Surrogate-model predictions

CaGeN$_{2}$(101) [I-42d] covered by Na$_{3}$Sb(0001) [P6$_{3}$/mmc]; ML-predicted r2SCAN+rVV10; interface separation energy 1.2 J/m2
I4/mcm Ta2Si(112) on Fm-3m Ir(111); ML-predicted r2SCAN+rVV10; interface separation energy 5.18 J/m2
BaO(100) [Fm-3m] covered by ErSb(100) [Fm-3m]; ML-predicted r2SCAN+rVV10 (remark: this method failed a lab check: work of separation); interface separation energy 0.62 J/m2
Cu$_{2}$S(100) [P4$_{3}$2$_{1}$2] covered by NiAl(110) [Pm-3m]; ML-predicted r2SCAN+rVV10 (remark: this method failed a lab check: work of separation); interface separation energy 1.11 J/m2
Cu$_{2}$SnS$_{3}$(010) [Cc] covered by Ga$_{2}$Te$_{5}$(101) [I4/m]; ML-predicted r2SCAN+rVV10; interface separation energy 0.89 J/m2
Ga$_{2}$Te$_{5}$(121) [I4/m] covered by Er$_{2}$O$_{2}$Se(0001) [P-3m1]; ML-predicted r2SCAN+rVV10; interface separation energy 0.52 J/m2
NbN(10-10) [P-6m2] covered by Zr$_{3}$AlN(001) [Cmcm]; ML-predicted r2SCAN+rVV10; interface separation energy 3.28 J/m2
Pm-3m TbHg(110) on Pm-3m YZn(110); ML-predicted r2SCAN+rVV10; interface separation energy 2.46 J/m2
CaPtF$_{6}$(01-12) [R-3] covered by CuAlS$_{2}$(101) [I-42d]; ML-predicted r2SCAN+rVV10; interface separation energy 0.89 J/m2
La$_{3}$TaO$_{7}$(110) [Cmcm] covered by RbErO$_{2}$(10-14) [R-3m]; ML-predicted r2SCAN+rVV10; interface separation energy 1.25 J/m2
Y$_{2}$C(10-14) [R-3m] covered by ZrGe$_{2}$(010) [Cmcm]; ML-predicted r2SCAN+rVV10; interface separation energy 3 J/m2
WC(10-11) [P-6m2] covered by CuAl$_{2}$(101) [I4/mcm]; ML-predicted r2SCAN+rVV10; interface separation energy 3.52 J/m2
Mo$_{5}$Si$_{3}$(101) [I4/mcm] covered by Y$_{3}$Ge$_{4}$(001) [Cmcm]; ML-predicted r2SCAN+rVV10; interface separation energy 2.88 J/m2
CuAu(101) on Ga2O3(010) (β-gallia structure); ML-predicted r2SCAN+rVV10 (remark: this method failed a lab check: a work of adhesion's change between two substrates); work of interfacial separation per unit area 1.44 J/m2
SrHfO$_{3}$(001)/Ce(111) interface; ML-predicted r2SCAN+rVV10 (remark: this method failed a lab check: a work of adhesion's change between two substrates); work of interfacial separation per unit area 1.75 J/m2
KDyS$_{2}$(10-11) [R-3m] covered by Bi$_{3}$Se$_{4}$(0001) [R-3m]; ML-predicted r2SCAN+rVV10 (remark: this method failed a lab check: work of separation); interface separation energy 0.38 J/m2